ML-r²SCAN+rVV10 predicts that Sb (0001) deposited on Al-terminated Ta2AlC (0001) (211 MAX type) (remark: this method failed a lab check) has a work of separation of 1.0 J/m².
ML-r²SCAN+rVV10 predicts that Ag (001) deposited on Mg-terminated MgB2 (0001) (aluminium diboride type) (remark: this method failed a lab check) has a work of separation of 2.2 J/m².
ML-r²SCAN+rVV10 gives Au (111) deposited on W2B (101) (CuAl2 type) (remark: this method failed a lab check) a work of separation of 3.5 J/m².
ML-r²SCAN+rVV10 gives Na (110) deposited on TaSi2 (10−11) (C40 type) (remark: this method failed a lab check) a work of separation of 1.3 J/m².
ML-r²SCAN+rVV10 predicts that Fe (110) deposited on Ti-terminated Ti5Si3 (10−11) (Mn5Si3 type) (remark: this method failed a lab check) has a work of separation of 3.9 J/m².
ML-r²SCAN+rVV10 predicts that Co (0001) deposited on Ga-terminated Ti2GaC (0001) (211 MAX type) (remark: this method failed a lab check) has a work of separation of 3.7 J/m².
ML-r²SCAN+rVV10 predicts that Pt(111) on NbO(110) (niobium monoxide structure) (remark: this method failed a lab check) has a work of separation of 4.0 J/m².